Neural-network predictions for real and hypothetical materials (not first-principles results):

Calculations on Ge39Si29As11Se21 glass with ML-r²SCAN (remark: a learned potential made the glass) yield a dielectric constant κ (static) of 16.6. Calculations on Hf61N39 glass with ML-r²SCAN (remark: a learned potential made the glass; the modulus is about 15% above a fully relaxed glass's) yield an elastic modulus (E) of 191 GPa. With ML-RPBE, we obtain for the GaBa3Sb (010) surface [P-1, #2] a C adsorption energy (RPBE) of 3.15 eV. With ML-r2SCAN+rVV10 with HSE06 band edges, we obtain for Pm-3m ThRh3(110) on Pca21 ZrO2(100) (remark: this method failed a lab check) an electron injection barrier of 1.50 eV. Calculations on F-43m BN(111)B on Pnnm MnP2(010) with ML-r2SCAN+rVV10 with HSE06 band edges yield an Ev(BN) - Ev(MnP2) of -1.43 eV. With ML-HSE, we obtain for PbPd2Yb2LiSe6 [Cmcm, #63] an estimated energy band gap of 0.00 eV. Calculations on a N_Al center in Al2InN3 [Cm, #8] with ML-HSE (remark: further charges may be stable) yield a trap level Et − Ev (0/1+) of 1.79 eV. Calculations on I4/mmm In(001) on Cmcm Sr2Ta2O7(010) with ML-r2SCAN+rVV10 (remark: this method failed a lab check) yield an ideal work of separation of 0.46 J/m². With ML-r2SCAN+rVV10, we obtain for a C15 MgCu2 (100)/α-W (111) stack (remark: this method failed a lab check) an ideal work of separation of 3.77 J/m². Calculations on PdMo4V5Mg17Ra2 [P4/mmm, #123] with ML-r²SCAN yield a Drude plasma energy ħΩ_p of 2.38 eV. Calculations on Ta2CrSe2S4 [R3m, #160] with ML-r2SCAN+rVV10 yield a Drude plasma energy ħΩ_p of 1.82 eV. With ML-r²SCAN, we obtain for TiNP [R-3m, #166] an estimated energy band gap of 0.00 eV. With ML-HSE06+SOC, we obtain for Ga0.8125In0.1875As/In0.25Ga0.75As0.4375P0.5625, coherently strained to (001)-oriented GaAs (remark: this method failed a lab check) an Ev(In0.1875Ga0.8125As) - Ev(In0.25Ga0.75As0.4375P0.5625) of 0.30 eV. With ML-r2SCAN with hybrid band edges, we obtain for a GaSb channel with an amorphous Ti0.6Pr0.4O1.31N0.33 dielectric (remark: a learned potential made the glass; this method failed a lab check; 4f levels left out) an electron tunneling barrier of 1.23 eV. Calculations on the Ga5MnV (120) surface [Cmmm, #65] with ML-r²SCAN yield a work function φ of 4.33 eV. Calculations on (SiO2)0.734(B2O3)0.234(P2O5)0.032 glass with ML-r²SCAN (remark: a learned potential made the glass) yield a dielectric constant κ (static) of 3.68. Calculations on InP/AlAs0.4375Sb0.5625 on GaSb(110) with ML-HSE06+SOC (remark: this method failed a lab check) yield an Ec(AlAs0.4375Sb0.5625) - Ec(InP) of 0.96 eV. Calculations on Ir3As3P4 [P21/m] with ML-r2SCAN+rVV10 yield an estimated energy band gap of 0.50 eV. With ML-HSE, we obtain for a Sn_Sb center in ordered Ga0.25Al0.75Sb [P-43m, #215] (remark: further charges may be stable) a trap level Et − Ev (1-/0) of 0.11 eV. With an ML model of the study of adsorption in HSE06 (starting from r2SCAN's structures), we obtain for the Ga2V3 (110) surface [I4/mmm, #139] an energy of sulfur adsorption with the Heyd–Scuseria–Ernzerhof (HSE06) functional of -2.86 eV. Calculations on Al3Y9O2 [P3, #143] with ML-r²SCAN yield a formation energy per atom of -1.09 eV/atom. With ML-r2SCAN+rVV10 with HSE06 band edges, we obtain for an Au (111) contact to Bi2Te3 monolayer (remark: this method failed a lab check) an electron injection barrier of -0.60 eV. With ML-r2SCAN+rVV10, we obtain for a fcc Au (111)/orthorhombic La2TiO5 (001) stack (remark: this method failed a lab check) an ideal work of separation of 0.84 J/m². With ML-r²SCAN, we obtain for HfMn8V7B8 [P63/mmc] a shear modulus of 163 GPa.